At the ML-HSE level, Er6PtBr10 in P-1 (remark: 4f levels left out) shows an estimated band gap of 1.10 eV.
According to ML-r²SCAN+rVV10, melt-quenched amorphous Zn0.65B0.35O0.47N0.47 (remark: a learned potential made the glass) has an elastic modulus of 93 GPa.
According to ML-r²SCAN+rVV10, a bilayer of MnGeSe3 (remark: this method failed a lab check) has a work of adhesion (W_ad) of 0.295 J m⁻².
According to ML-r²SCAN, a neutral vacancy on the Ca sublattice in monoclinic Sr8Ca4Zn6Ga3Ir3 in C2 (Ca-rich regime) has a formation energy E_f of 1.53 eV.
According to ML-r²SCAN, an orthorhombic nickel disulfide(101) slab in Pnnm (from the bulk band edges) has an ionisation energy of 5.30 eV.
According to ML-r²SCAN with hybrid band edges, the Sc0.8Ta0.2O1.7/4H-SiC interface (remark: a learned potential made the glass; this method failed a lab check) has a conduction band step from the semiconductor to the insulator of 0.50 eV.
According to ML-r²SCAN+rVV10, triclinic Sr7HfN6 in P-1 has an incompressibility of 70 GPa.
According to ML-r²SCAN, cubic Mg2Sn3O8 in P4332 has a static ε_r of 8.3.
According to ML-r²SCAN+rVV10, barium titanate (110) (P4mm) on top of zirconium diboride (0001) (P6/mmm) (remark: this method failed a lab check) has an ideal work of separation (W_sep) of 2.80 J m⁻².
At the ML-HSE06 on a learned potential's paths level, O vacancy migration in monoclinic lutetium niobate in P2/c (ion charge: -2, path: the easiest) shows an E_mig of 0.83 eV.
According to ML-r²SCAN+rVV10 with HSE06 band edges, a HfRu(110) (Pm-3m) contact on cesium germanium iodide (11-20) (R3m) (remark: this method failed a lab check) has a barrier height Φ_Bn of 0.82 eV.
At the ML-HSE level, a monoclinic CaYO2H(001) slab in P21/m (from the bulk band edges) shows an ionisation energy of 5.62 eV.